1. glassy Si$_{0.56}$Ta$_{0.22}$Sr$_{0.22}$O$_{1.05}$N$_{0.56}$: ML-r²SCAN (remark: a learned potential made the glass) formation energy -2.31 eV/atom
2. Pm-3n Mo3Ge(110) on F-43m InSb(100): ML-r²SCAN+rVV10 with HSE06 band edges (remark: this method failed a lab check) electron barrier height -0.04 eV
3. film of MgSiAs$_{2}$ (110) on NaI (110): ML-r²SCAN+rVV10 with HSE06 band edges hole barrier from MgSiAs$_{2}$ into NaI 1.65 eV
4. HfPt3 on In2AsP(001): ML-r²SCAN interface energy 1.08 J/m2
5. ML HfSe$_{2}$ in contact with Pd (100): ML-r²SCAN+rVV10 with HSE06 band edges (remark: this method failed a lab check) electron barrier height 0.39 eV
6. francium potassium iodide FrK$_{5}$I$_{6}$ [C2/m], at 300 K: ML-r²SCAN+rVV10 monoisotopic lattice thermal conductivity 0.62 W/(m K)
7. TlC3H2S [P-1], F on S's site: an ML model of the study of a defect (r²SCAN+rVV10, against HSE06's band edges, with one trapped carrier's self-interaction removed) (remark: further charges may be stable) ΔE$_{f}$ of the defect at midgap under optimal growth conditions for its formation 1.34 eV
8. Hg2CdTe3 [Cc], interstitial Li: an ML model of the study of a defect (r²SCAN+rVV10, against HSE06's band edges) (remark: further charges may be stable) ΔE$_{f}$ of the defect at midgap under optimal growth conditions for its formation 0.08 eV